Estimated by a model fitted to DFT

ML-predicted r²SCAN+rVV10 predicts that NbIr$_{3}$(110) on CuAlS$_{2}$(101) (remark: this method failed a lab check: work of separation) has an interfacial work of separation of 2.29 J/m2.
ML-predicted r²SCAN+rVV10 predicts that Pnma Co2Si(001) on P42/mnm TiO2(101) (remark: this method failed a lab check: work of separation) has an interfacial work of separation of 1.66 J/m2.
ML-predicted r²SCAN+rVV10 gives SiTe$_{2}$(10-10) on Bi$_{2}$O$_{2}$Se(112) (remark: this method failed a lab check: work of separation) an interfacial work of separation of 0.36 J/m2.
ML-predicted r²SCAN+rVV10 predicts that CoSi(110) on Ta$_{5}$B$_{6}$(010) has an interfacial work of separation of 3.7 J/m2.
ML-predicted r²SCAN+rVV10 gives MoP(0001) on Zr$_{2}$Si(211) an interfacial work of separation of 4.42 J/m2.
ML-predicted r²SCAN+rVV10 gives the interface between Ir(111) and ilmenite-type ZnTiO$_{3}$(10−14) (remark: this method failed a lab check: a work of adhesion's change between two substrates) an interfacial work of separation of 1.44 J/m2.
ML-predicted r²SCAN+rVV10 predicts that Rh$_{2}$O$_{3}$(100) on Bi$_{2}$GeO$_{5}$(100) has an interfacial work of separation of 2.11 J/m2.
ML-predicted r²SCAN+rVV10 gives NbB(111) on LiPb(01-12) an interfacial work of separation of 1.87 J/m2.
ML-predicted r²SCAN+rVV10 predicts that TiGa$_{3}$(001) on NiB(111) has an interfacial work of separation of 3.06 J/m2.
ML-predicted r²SCAN+rVV10 predicts that PdHg(101) on NdRhO$_{3}$(011) (remark: this method failed a lab check: work of separation) has an interfacial work of separation of 1.66 J/m2.
ML-predicted r²SCAN+rVV10 predicts that Fm-3m Ir(110) on P4/mbm Hf3Si2(100) has an interfacial work of separation of 6.02 J/m2.
ML-predicted r²SCAN+rVV10 predicts that Na(110) on HfO2(111) (baddeleyite structure) (remark: this method failed a lab check: a work of adhesion's change between two substrates) has an interfacial work of separation of 0.68 J/m2.
ML-predicted r²SCAN+rVV10 gives Cu(110) on Sr$_{2}$Ru$_{3}$O$_{10}$(100) an interfacial work of separation of 1.78 J/m2.
ML-predicted r²SCAN+rVV10 predicts that Fm-3m ThO2(110) on I4/mmm Sr2TiO4(001) has an interfacial work of separation of 1.53 J/m2.
ML-predicted r²SCAN+rVV10 predicts that HoMg(100) on SrTiO$_{3}$(100) (remark: this method failed a lab check: work of separation) has an interfacial work of separation of 3.62 J/m2.
ML-predicted r²SCAN+rVV10 gives TeO$_{2}$(110) on ZnTe(110) an interfacial work of separation of 0.39 J/m2.